These calculated values have been blurred a little, so none is exact

alpha-quartz SiO2 (space group #154), lithium interstitial adjacent to a gallium dopant on a silicon site; approximate HSE (remark: Ga_Si–Li_i(-2) can rearrange into a lower defect; the host may rearrange around Ga_Si–Li_i(-2); some electrons of Ga_Si–Li_i(-2) may be the host's own; Ga_Si–Li_i can rearrange into a lower defect; the host may rearrange around Li_i(-1)); E_b (Fermi energy at the conduction band edge, positive means attraction) -0.11 eV
diamond cubic Si (space group Fd-3m), Bi on Si's site next to interstitial F; approximate HSE; charge-state transition level (+2/0) referenced to the VBM 0.4 eV
monoclinic ZrO2 (space group #14), niobium dopant on a zirconium site adjacent to a hafnium dopant on a zirconium site; approximate HSE; E_b ((Hf_Zr–Nb_Zr)^{+1} from Hf_Zr^{0} + Nb_Zr^{+1}, positive means attraction) -0.35 eV
Ni (space group Fm-3m), Co migration by the vacancy mechanism, fcc, on Ni's site, paired with a vacancy of Ni; approximate r²SCAN; 3D migration barrier 1.3 eV
ordered Hf0.5Zr0.5O2 (space group #7), scandium dopant on a hafnium site adjacent to an aluminum dopant on a zirconium site, ordered mixed crystal; approximate HSE (remark: the host may rearrange around Al_Zr–Sc_Hf(0); Al_Zr–Sc_Hf can rearrange into a lower defect); charge-state transition level (0/−2) referenced to the VBM 1.63 eV
cubic Sc2O3 (space group #206), zirconium dopant on a scandium site adjacent to a silicon dopant on a scandium site; approximate HSE; E_b ((Si_Sc–Zr_Sc)^{-1} from Si_Sc^{-1} + Zr_Sc^{0}, positive means attraction) 0.29 eV
corundum (Al2O3), silicon dopant on an aluminum site adjacent to a carbon dopant on an oxygen site; approximate HSE; E_b ((C_O–Si_Al)^{+2} from C_O^{+1} + Si_Al^{+1}, positive means attraction) 0.71 eV
rhombohedral perovskite LaAlO3, hafnium dopant on an aluminum site adjacent to a calcium dopant on a lanthanum site; approximate HSE; E_b (Fermi energy at the conduction band edge, positive means attraction) 0.01 eV
monoclinic Ga2O3, titanium dopant on a gallium site adjacent to a carbon dopant on an oxygen site; approximate HSE; charge-state transition level (+3/+1) under the CBM 2.11 eV
orthorhombic Si2N2O, Cu_i migration, q=0, unpaired electrons: 1; approximate r²SCAN; migration barrier height along [0 0 1] 1.06 eV
2H-WSe2 (space group #194), hydrogen interstitial adjacent to an oxygen dopant on a selenium site; approximate HSE; E_b (Fermi energy at the valence band edge, positive means attraction) -0.25 eV
zinc-blende GaP (space group #216), tellurium dopant on a phosphorus site adjacent to a sulfur dopant on a phosphorus site; approximate HSE (remark: the host may rearrange around S_P–Te_P(0)); E_b (neutral defects, positive means attraction) 0.9 eV